Cs6PaO6 in R-3, no. 148 | ML-r²SCAN+rVV10 | predicted bandgap: 0.00 eV
CaFePt2 in P4/mmm, no. 123 | ML-r2SCAN | shear elastic modulus: 48.2 GPa
BiZr12 in I4/mmm, no. 139 | ML-r2SCAN | free-carrier plasma frequency: 2.48 eV
Sr2CrIr9 in P4/mmm, no. 123 | ML-r2SCAN | shear elastic modulus: 87 GPa
MgPd2Ti in P4/mmm, no. 123, (221) surface | ML-r2SCAN | electron work function: 3.99 eV
BiSc2RuO8 in Cmmm | ML-r2SCAN | K0: 180 GPa
aluminum containing dissolved lithium at 900 kelvin | ML-r2SCAN | grain boundary segregation free energy: -0.20 eV
ScIn3 on CdZnTe2(001) | ML-r2SCAN | specific interfacial energy: 0.01 J m-2
Fd-3m Ge(110) on I-42m Zr3GeO8(001) | ML-r²SCAN+rVV10 (remark: this method failed a lab check) | W_sep: 0.87 J m-2
amorphous SiO2/HfO2 with an oxide layer of 50% Eu and 50% Pa | ML-r2SCAN (remark: a learned potential made the glass; this method failed a lab check; the HfO2 is largely crystalline) | ΔVT: -0.249 V
YScS2Te in P21/m, no. 11, Sc-site vacancy, at the allowed chemical potentials that minimize its formation energy | ML-r²SCAN with HSE06 band edges (remark: further charges may be stable) | defect formation energy E^f for a mid-gap Fermi level: 1.85 eV
zinc telluride (110) contacted by dimolybdenum nitride | ML-r²SCAN with HSE06 band edges (remark: this method failed a lab check) | electron barrier height: 1.09 eV
Mg2CdO3 in P63/mmc | ML-r²SCAN+U | K0: 149 GPa
Ag5SbS4(010) on yttrium borate (100), fit 2 | ML-r²SCAN+rVV10 with HSE06 band edges | valence band offset of Ag5SbS4 with respect to YBO3: 2.34 eV
Cs2GeSe4 in P21/c, no. 14 | ML-r²SCAN+rVV10 | Tr(κL)/3 of the isotopically pure material at room temperature (BTE, r2SCAN functional): 0.35 W m-1 K-1
alumina covered by YHf | ML-r2SCAN (remark: a learned potential made the glass) | unrelaxed interfacial separation energy per unit area: 3.66 J m-2
Ca3GaAs3 in P63/m, no. 176 | ML-r²SCAN+rVV10 | electron band mass: 0.52 m_e
YCrO4 in I4122, no. 98 | ML-r²SCANh | static εr: 13.5
U6Ta6Co5Os5Rh2 in P3m1, no. 156 | ML-r2SCAN | formation enthalpy: -0.28 eV/atom
bilayer Ta2NS2 | ML-r²SCAN+rVV10 (remark: this method failed a lab check) | work of separation W_sep: 0.370 J m-2
RhTlSc2O6 in P31m, no. 157, (10-10) surface | ML-r2SCAN | E_vac − E_VBM: 5.00 eV
ordered AgTe0.5Se0.5S in Cc, no. 9 | ML-r2SCAN | formation enthalpy: -0.06 eV/atom
Rb2Pd3US6 in Fmmm, no. 69, S-site vacancy | ML-r²SCAN with HSE06 band edges (remark: further charges may be stable) | E(+/0) - E_VBM: 0.57 eV
SiNBr in Pmmn | ML-r²SCAN+rVV10 | electron band mass: 0.42 m_e